Formula & Space group & Functional & Remark & Predicted onset energy in excess of the band gap E$_{g}$ [eV] \\
\hline
NpRbO$_{4}$ & P2$_{1}$/c, monoclinic & ML-r²SCAN shifted to the HSE06 gap & - & 0.237 \\
W$_{3}$Sc$_{2}$O$_{12}$ & P2/c, monoclinic & ML-r²SCAN shifted to the HSE06 gap & - & 0.126 \\
ZnMn3O10 & P-1 & ML-r²SCAN+U shifted to the HSE06 gap & - & 0.060 \\
TiSiF$_{6}$ & R-3, rhombohedral & ML-r²SCAN+U shifted to the HSE06 gap & - & 0.098 \\
Mn$_{3}$NiF$_{8}$ & Fm-3m, cubic & ML-r²SCAN+U shifted to the HSE06 gap & - & 0.552 \\
B$_{21}$H$_{18}$C$_{4}$N$_{7}$O$_{4}$ & C2/c, monoclinic & ML-r²SCAN+rVV10 shifted to the HSE06 gap & - & 0.207 \\
lithium neodymium nickel oxide LiNd$_2$NiO$_6$ & P2$_1$/c, No. 14 & ML-r²SCAN shifted to the HSE06 gap & 4f levels left out & 0.121 \\
Li5Dy3Ga2Te9S & C2 & ML-r²SCAN+rVV10 shifted to the HSE06 gap & 4f levels left out & 0.581 \\
SnNH & P6/m, hexagonal & ML-r²SCAN shifted to the HSE06 gap & - & 0.250 \\
CaGd2B2O7 & R3m & ML-r²SCAN+U shifted to the HSE06 gap & - & 0.285 \\
Sn3Sb2Te2S4 & P-31m & ML-r²SCAN+rVV10 shifted to the HSE06 gap & - & 0.314 \\
PuS$_{2}$Cl$_{12}$ & Pmc2$_{1}$, orthorhombic & ML-r²SCAN+rVV10 shifted to the HSE06 gap & - & 0.077 \\
RbBeP & Pnma & ML-r²SCAN shifted to the HSE06 gap & - & 0.314 \\
ZrHgO$_{3}$ & Cmcm, orthorhombic & ML-r²SCAN shifted to the HSE06 gap & - & 0.494 \\
Cs$_{2}$PoBr$_{6}$ & Fm-3m, cubic & ML-r²SCAN+rVV10 shifted to the HSE06 gap & - & 0.309 \\
SnPbTl$_{2}$Cl$_{6}$ & R3, rhombohedral & ML-r²SCAN+rVV10 shifted to the HSE06 gap & - & 0.089 \\
AuHf$_{2}$Ca$_{8}$NaO$_{13}$ & R-3c, rhombohedral & ML-r²SCAN shifted to the HSE06 gap & - & 0.130 \\
Zn$_{2}$CdRb$_{3}$F$_{9}$ & P-3m1, trigonal & ML-r²SCAN shifted to the HSE06 gap & - & 1.196 \\
HgCaKCl$_{5}$ & C2/c, monoclinic & ML-r²SCAN+rVV10 shifted to the HSE06 gap & - & 0.117 \\
Cu$_{2}$Sr$_{3}$O$_{4}$ & R-3m, rhombohedral & ML-r²SCAN shifted to the HSE06 gap & - & 0.090 \\
AgFr$_{2}$Br$_{7}$ & I4/mmm, tetragonal & ML-r²SCAN+rVV10 shifted to the HSE06 gap & - & 0.041 \\
CeB$_{2}$O$_{4}$Cl & P-1, triclinic & ML-r²SCAN+U shifted to the HSE06 gap & - & 0.946 \\
SrCaAcSmAl2O8 & R3m & ML-r²SCAN shifted to the HSE06 gap & 4f levels left out & 0.396 \\
RhNiFrF$_{6}$ & Imma, orthorhombic & ML-r²SCAN shifted to the HSE06 gap & - & 0.218 \\
Zr2(PO4)(P2O7) & P-1 & ML-r²SCAN+U shifted to the HSE06 gap & - & 0.039 \\
MgSrO$_{2}$ & P4/nmm, tetragonal & ML-r²SCAN shifted to the HSE06 gap & - & 0.292 \\
In$_{3}$AsP$_{2}$ & Cc, monoclinic & ML-r²SCAN shifted to the HSE06 gap & - & 0.066 \\
ScSb3S6 & Cmc21 & ML-r²SCAN+rVV10 shifted to the HSE06 gap & - & 0.180 \\
Rb2SOF4 & Cmcm & ML-r²SCAN shifted to the HSE06 gap & - & 0.034 \\
AgZn2F8 & P-1 & ML-r²SCAN+rVV10 shifted to the HSE06 gap & - & 0.083 \\
Sn$_{4}$Co$_{6}$Cr$_{2}$GeS$_{17}$ & C2/c, monoclinic & ML-r²SCAN shifted to the HSE06 gap & - & 0.171 \\
SrPoB$_{2}$O$_{6}$ & R-3, rhombohedral & ML-r²SCAN shifted to the HSE06 gap with spin–orbit coupling & - & 0.055 \\